## Y4As3Se (space group I4/mmm)
ML-r2SCAN+rVV10 results
absorptive part of the interband relative permittivity at 1.5 eV: 0.80

## Pd$_7$Th$_3$N$_2$ (space group R$\bar{3}$m)
ML-r²SCAN results
absorptive part of the interband relative permittivity at 1.5 eV: 19.5

## Au$_3$PdSc$_2$ (space group P6/mmm)
ML-r²SCAN results
absorptive part of the interband relative permittivity at 1.5 eV: 12.8

## Hf$_4$Ge$_3$Mo$_4$ (space group C2/m)
ML-r²SCAN results
absorptive part of the interband relative permittivity at 1.5 eV: 28.4

## Ti4GaN3 (space group P63/mmc)
ML-r²SCAN results
absorptive part of the interband relative permittivity at 1.5 eV: 38.0

## Au$_2$PtMgLuO$_5$ (space group Pmma)
ML-r²SCAN results
absorptive part of the interband relative permittivity at 1.5 eV: 1.91

## HfSiGa$_2$ (space group Cmcm)
ML-r²SCAN results
absorptive part of the interband relative permittivity at 1.5 eV: 34.3

## Ti6InGa5 (space group Immm)
ML-r²SCAN results
absorptive part of the interband relative permittivity at 1.5 eV: 19.7

## Bi20Se3 (space group R-3m)
ML-r²SCAN results
absorptive part of the interband relative permittivity at 1.5 eV: 45.0

## ZnFe$_4$Ca$_2$Si$_3$ (space group P$\bar{1}$)
ML-r²SCAN results
absorptive part of the interband relative permittivity at 1.5 eV: 22.8

## Au$_{12}$Pt$_4$Cu$_3$In$_4$Mg$_9$ (space group P4/mmm)
ML-r²SCAN results
absorptive part of the interband relative permittivity at 1.5 eV: 16.4

## Sn$_2$Zn$_4$NbTaBa$_2$ (space group P4/mmm)
ML-r²SCAN results
absorptive part of the interband relative permittivity at 1.5 eV: 18.0

## RuIrGa$_8$Al$_8$Dy$_4$ (space group Immm)
ML-r²SCAN results
absorptive part of the interband relative permittivity at 1.5 eV: 31.7

## Au$_3$Pd$_2$AgGa$_9$Er$_3$ (space group Immm)
ML-r²SCAN results
absorptive part of the interband relative permittivity at 1.5 eV: 30.5

## ZrScLa$_2$P$_4$ (space group P2/m)
ML-r²SCAN results
absorptive part of the interband relative permittivity at 1.5 eV: 7.5

## ZnAuAg (space group Cmcm)
ML-r²SCAN results
absorptive part of the interband relative permittivity at 1.5 eV: 13.3

## NbIr5Al4 (space group P4/mmm)
ML-r²SCAN results
absorptive part of the interband relative permittivity at 1.5 eV: 17.1

## GaRh$_2$SrP (space group I4mm)
ML-r²SCAN results
absorptive part of the interband relative permittivity at 1.5 eV: 18.9

## IrCo$_{21}$Tl$_7$Th$_7$ (space group P312)
ML-r²SCAN results
absorptive part of the interband relative permittivity at 1.5 eV: 31.0

## Ca16Ni32Sb8As21P3 (space group P-4m2)
ML-r²SCAN results
absorptive part of the interband relative permittivity at 1.5 eV: 15.6

## Hf$_2$SiN$_2$ (space group Cmce)
ML-r²SCAN results
absorptive part of the interband relative permittivity at 1.5 eV: 12.8

## Sc4Nb2Ni5SnAu (space group Cmmm)
ML-r²SCAN results
absorptive part of the interband relative permittivity at 1.5 eV: 23.6

## MgNiAu2 (space group P4/mmm)
ML-r²SCAN results
absorptive part of the interband relative permittivity at 1.5 eV: 28.8

## Rh$_6$ISi$_2$ (space group C2/m)
ML-r²SCAN results
absorptive part of the interband relative permittivity at 1.5 eV: 31.4

## Au$_8$Zn$_3$Y$_2$La$_{12}$Ba$_3$ (space group Cm)
ML-r²SCAN results
absorptive part of the interband relative permittivity at 1.5 eV: 25.2

## Re$_3$Cu$_{18}$Al$_4$Ca$_8$Ge$_4$O (space group P4mm)
ML-r²SCAN results
absorptive part of the interband relative permittivity at 1.5 eV: 24.2

## GaRh$_2$ (space group I4/mmm)
ML-r²SCAN results
absorptive part of the interband relative permittivity at 1.5 eV: 30.4

## Co$_3$Fe$_2$Al$_8$Pa$_2$ (space group P$\bar{4}$m2)
ML-r²SCAN results
absorptive part of the interband relative permittivity at 1.5 eV: 29.5

## Os2SbTe3 (space group Pm)
ML-r²SCAN results
absorptive part of the interband relative permittivity at 1.5 eV: 8.7

## Cr18Cu8Ge6AsP3 (space group P-62m)
ML-r²SCAN results
absorptive part of the interband relative permittivity at 1.5 eV: 24.4

## La$_{12}$ZnSi$_2$Pd$_4$ (space group Im$\bar{3}$)
ML-r²SCAN results
absorptive part of the interband relative permittivity at 1.5 eV: 26.5

## Ti$_9$InSi$_2$Rh$_{24}$ (space group P3m1)
ML-r²SCAN results
absorptive part of the interband relative permittivity at 1.5 eV: 35.3